Approximate values: calculated results with some random noise added.

If you need the free energy of segregation to grain boundaries for boron in titanium at 800 K, approximate r2SCAN gives -0.05 eV.
If approximate HSE06 + spin-orbit coupling is used for Sb_Ge at film site 6 of the a-Ti0.50(Si,Ge)0.50/Si0.5Ge0.5 contact (wide sample 4, neighbors: 5 Ti, 1 Ge, 1 Si), the resulting shift of the electron barrier is about 0.12 eV.
The approximate HSE06 functional places the binding energy (positive if they attract) (between neutral defects) for the O_{i}–Al_{Ga} pair in β-gallium(III) oxide (C2/m) at about 0.14 eV.
Evaluating the segregation energy (from the interior of Si) for interstitial lithium at the interface of Si0.75Ge0.25 grown on (110)-oriented silicon (1.19×10¹⁴ cm⁻²) (remark: the alloy is an ordered stand-in) with approximate HSE06 gives -0.07 eV.
We consider the Sb-on-As substitutional defect at the interface of Al0.5Ga0.5As on (001)-oriented GaAs (0.78×10¹⁴ cm⁻²), for which the approximate r2SCAN segregation energy (from the interior of GaAs) is -0.01 eV.
In the approximate HSE06 + spin-orbit coupling description of the InAlAs (In content 43.75%)/InAlP (In content 93.75%) heterojunction, coherently strained to (001)-oriented InP, the hole barrier from the first layer into the second is about 0.35 eV.
Approximate r2SCAN lowest energy found relative to the nearest pair (charge +4, 4.76 Å apart) for the V_{O}–V_{O} pair in m-hafnia: about -0.25 eV.
What does approximate r²SCAN+rVV10 with HSE06 band edges give for the hole barrier from the lower sheet into the upper of SnS2 on HfS2 (remark: this method failed a lab check: barrier for holes)? 0.8 eV.
At the approximate HSE06 level, the segregation energy (from the interior of Ge) for carbon substituted for germanium or silicon at the interface of Ge grown on Si(001) (1.69×10¹⁴ cm⁻²) is about -0.42 eV.
The predicted binding energy (positive if they attract) (between neutral defects) for the Sc_{Hf}–Sc_{Hf} pair in HfO2 (hafnia) (Pca2_1), using approximate HSE06, is 1.10 eV.
